Estimated by a model fitted to DFT

Task: estimate the estimated HSE06 result for sulfur in place of one oxygen atom paired with tungsten on the germanium site in rutile GeO2 (space group P42/mnm) (remark: shallow levels aren't counted).
Answer: transition level below conduction band (+1/0) 0.61 eV

Task: estimate the ML-estimated HSE06 result for a C_O substitution next to Ti on the La site in A-type La2O3 (remark: shallow levels aren't counted).
Answer: transition level below conduction band (+3/+1) 2.24 eV

Task: estimate the surrogate HSE06 result for the Ga_Ge-Zn_Ge pair in Ge-I (remark: shallow levels aren't counted).
Answer: transition level below conduction band (-1/-2) 0.48 eV

Q: What does ML-predicted HSE06 give for a Ta atom occupying a Hf site next to W at a Hf site in monoclinic HfO2 (remark: shallow levels aren't counted)?
A: The +2/+1 transition level relative to the CBM (downward) is 2.41 eV.

Task: estimate the surrogate HSE06 result for one F atom in an interstitial position directly beside the Ga_C substitutional defect in diamond (C) (remark: shallow levels aren't counted).
Answer: CBM-referenced depth of ε(0/-1) 3.69 eV

Task: estimate the surrogate HSE06 result for In occupying one Ga site in the first coordination shell of the Ba_Ga substitutional defect in hexagonal GaN (remark: shallow levels aren't counted).
Answer: CBM-referenced depth of ε(+1/0) 2.58 eV

Q: What does ML-predicted HSE06 give for a nearest-neighbor pair of Sn replacing a Sr atom and a Cu_Sr substitution in tetragonal SrTiO3 (space group I4/mcm) (remark: shallow levels aren't counted)?
A: The distance of the +1/-1 level below the conduction band is 0.73 eV.

Task: estimate the ML-estimated HSE06 result for a nearest-neighbor pair of a Re atom occupying a Ga site and As in place of one Ga atom in zinc-blende GaAs (space group F-43m) (remark: shallow levels aren't counted).
Answer: ε(0/-1) measured down from the conduction band edge 0.07 eV